Values estimated by a neural network (not calculations):

cobalt containing dissolved strontium at 400 kelvin by ML-r2SCAN meta-GGA → free energy of segregation to grain boundaries -2.00 eV
nickel containing dissolved thallium at 850 kelvin by ML-r2SCAN meta-GGA → free energy of segregation to grain boundaries -0.96 eV
Cu in Rh at 850 K by ML-r2SCAN meta-GGA → free energy of segregation to grain boundaries -0.24 eV
molybdenum containing dissolved rhenium at 650 kelvin by ML-r2SCAN meta-GGA → free energy of segregation to grain boundaries -0.30 eV
copper containing dissolved beryllium at 700 kelvin by ML-r2SCAN meta-GGA → free energy of segregation to grain boundaries -0.40 eV
silver containing dissolved iodine at 600 kelvin by ML-r2SCAN meta-GGA → free energy of segregation to grain boundaries -0.63 eV
rhodium containing dissolved iodine at 900 kelvin by ML-r2SCAN meta-GGA → free energy of segregation to grain boundaries -1.27 eV
copper containing dissolved manganese at 450 kelvin by ML-r2SCAN meta-GGA → free energy of segregation to grain boundaries -0.24 eV
copper containing dissolved calcium at 450 kelvin by ML-r2SCAN meta-GGA → free energy of segregation to grain boundaries -1.41 eV
iridium containing dissolved palladium at 600 kelvin by ML-r2SCAN meta-GGA → free energy of segregation to grain boundaries -0.34 eV
cobalt containing dissolved oxygen at 650 kelvin by ML-r2SCAN meta-GGA → free energy of segregation to grain boundaries -1.02 eV
Li in Pt at 550 K by ML-r2SCAN meta-GGA → free energy of segregation to grain boundaries 0.01 eV
copper containing dissolved hydrogen at 500 kelvin by ML-r2SCAN meta-GGA → free energy of segregation to grain boundaries -0.22 eV
aluminum containing dissolved rhenium at 400 kelvin by ML-r2SCAN meta-GGA → free energy of segregation to grain boundaries -0.31 eV
La in Ni at 400 K by ML-r2SCAN meta-GGA → free energy of segregation to grain boundaries -2.19 eV
tungsten containing dissolved carbon at 900 kelvin by ML-r2SCAN meta-GGA → free energy of segregation to grain boundaries -2.78 eV